The numbers that follow are not calculations or measurements: all are machine-learned estimates of what the specified method would give. Some random noise has been added.

Note on Se at a site normally held by Si at the interface between CoSi and Si(111) (remark: an idealized interface): dopant segregation energy (positive if the dopant prefers the semiconductor interior to every interface site) with ML-predicted r2SCAN is about -1.5 eV.
Within ML-predicted HSE06, the binding energy (energy released on pairing) for neutral pair from neutral constituents for the complex formed by substitutional chromium on the germanium site and substitutional vanadium on the silicon site in zinc-blende SiGe (F-43m, alloy in an ordered configuration) comes to about 2.99 eV.
Estimated relaxed separation work (lower of the values for leaving the impurity on the film or on the substrate) for Ti(0001) deposited over 4.0e14 atoms/cm² of C on ScN(001) (remark: not checked against measurements) (ML-predicted r2SCAN): about 3.1 J/m^2.
Question: For one Be atom in place of a host Si atom at the Nb₂Se₃/Si(110) interface (remark: an idealized interface), what is the segregation energy in ML-predicted r2SCAN? Answer: -2.19 eV.
When one P atom in place of a host Ge atom at the junction of GdSi and Ge(100) (remark: an idealized interface) is treated with ML-predicted r2SCAN, the dopant segregation energy (positive if the dopant prefers the semiconductor interior to every interface site) is -2.7 eV.
The ML-predicted HSE06 prediction for the pairing energy for neutral pair from neutral constituents (> 0 is attractive) of Br on O's site next to interstitial Zn in β-Ga2O3 (C2/m) is -0.8 eV.
The value we adopt for the ML-predicted HSE06 association energy (> 0 is attractive) for neutral pair from neutral constituents of a hafnium–phosphorus defect pair (Hf(Ge)–P(Si)) in zincblende Si0.5Ge0.5 (long-range-ordered alloy) is 1.56 eV.
The value we adopt for the ML-predicted HSE06 association energy (neutral pair from neutral constituents, positive means attraction) of a vacancy of Ge next to interstitial Hf in zinc-blende SiGe (F-43m, an ordered alloy) is 2.7 eV.
ML-predicted r2SCAN puts the segregation energy (best interface site versus semiconductor bulk, negative values favour pile-up) for alpha-FeSi₂ (tetragonal) on Ge(100) with a single Ru interstitial at the interface (remark: an idealized interface) at about -3.12 eV.
When Mo on Ge's site next to Zr on Ge's site in diamond-cubic Ge (Fd-3m) is treated with ML-predicted HSE06, the binding energy (positive if they attract) (between neutral defects) is about 1.5 eV.
